Surrogate-model predictions

crystal	functional	work of separation (WoS) [J/m²]
film of FeAl6(001) (Cmcm) on Co(100) (Fm-3m)	ML-predicted r2SCAN+rVV10	4.45